Q: What does ML-r2SCAN+rVV10 give for ScAlN2(110) [wurtzite (10-10)]/hexagonal BN(0001) (remark: this method failed a lab check)?
A: The work of separation W_sep is 0.50 J/m².

Q: What does ML-r2SCAN+rVV10 with HSE06 band edges give for monolayer SnSe on PtTe (remark: this method failed a lab check)?
A: The electron injection barrier is 1.23 eV.

Q: What does ML-r²SCAN give for a film of VCoSi on Ga2AsSb(001)?
A: The energy per unit interface area is 1.72 J/m².

Task: estimate the ML-r²SCAN result for Mn4Cu2Ga2N (space group P1).
Answer: shear elastic modulus 58 GPa

Q: What does ML-r2SCAN+rVV10 give for melt-quenched amorphous arsenic-tellurium (35 at.% As and 65 at.% Te) (remark: a learned potential made the glass)?
A: The ΔE_form is 0.12 eV atom⁻¹.

Task: estimate the ML-r²SCAN result for Al at infinite dilution in Ir (space group Fm-3m, cubic).
Answer: heat of solution with respect to the pure elemental solute -1.69 eV

Q: What does ML-r2SCAN+rVV10 give for hexagonal BN(0001)/LaSF(001) (remark: this method failed a lab check)?
A: The work of separation W_sep is 0.30 J/m².

Q: What does ML-r2SCAN+rVV10 with HSE06 band edges give for a Sn(110)/ZnAl2Se4(100) Schottky contact (remark: this method failed a lab check)?
A: The electron injection barrier is 1.47 eV.

Q: What does ML-r²SCAN give for the (011) surface of Ba2GaGe (space group Amm2)?
A: The surface energy σ is 0.50 J/m².

Task: estimate the ML-HSE06 on a learned potential's paths result for Ca diffusing interstitially in ordered Sr0.25Ca1.75Cu3O5 (space group Cmmm, orthorhombic) (ion charge: 2, path: the easiest).
Answer: barrier height for migration 1.40 eV

Q: What does an ML model of the study of adsorption in HSE06+D4 (starting from r2SCAN's structures) give for Zn3Ge2(201) surface (space group P4/mbm, tetragonal)?
A: The energy change on hydrogen adsorption using the HSE06 hybrid functional with Grimme's D4 dispersion is 0.00 eV.

Task: estimate the ML-r2SCAN+rVV10 result for Al(110)/YScO3(100) (remark: this method failed a lab check).
Answer: work of separation W_sep 1.50 J/m²

Task: estimate the ML-r2SCAN+rVV10 result for melt-quenched amorphous germanium-tellurium-selenium (21 at.% Ge, 53 at.% Te and 26 at.% Se) (remark: a learned potential made the glass).
Answer: Young's modulus E 17.6 GPa

Q: What does ML-r²SCAN give for the a-SiO2/a-HfO2 interface with Tb–Ti oxide interlayer (cation ratio 75:25) (remark: a learned potential made the glass; this method failed a lab check; the HfO2 is largely crystalline)?
A: The threshold voltage shift is -0.299 V.

Task: estimate the ML-r²SCAN result for LaMo2Ga3(11-3) surface (space group C2/m, monoclinic).
Answer: ΔE_C* (r2SCAN) 1.79 eV

Q: What does ML-r2SCAN+rVV10 with HSE06 band edges give for BeSiN2(010) with a perovskite CaSnO3(001) overlayer?
A: The E_v(CaSnO3) - E_v(BeSiN2) is -1.35 eV.